{"compound": "Li12Al3B3O16", "space_group": "I-4", "system": "one boron and one lithium atom with their lattice sites swapped, charge: 0", "method": "ML-r2SCAN", "energy required to interchange two atoms on nearby lattice sites [eV]": 3.16}
{"compound": "YZn2Ge3Ir5Rh3", "space_group": "P6/mmm", "system": "Y and Rh on each other's sites, charge: 0", "method": "ML-r2SCAN", "energy required to interchange two atoms on nearby lattice sites [eV]": 2.65}
{"compound": "Sr3Sc(BS3)3", "space_group": "R-3", "system": "one scandium and one strontium atom with their lattice sites swapped, charge: 0", "method": "ML-r2SCAN", "energy required to interchange two atoms on nearby lattice sites [eV]": 2.02}
{"compound": "CaAgPd", "space_group": "Pnma", "system": "one silver and one palladium atom with their lattice sites swapped, charge: 0", "method": "ML-r2SCAN", "energy required to interchange two atoms on nearby lattice sites [eV]": 0.12}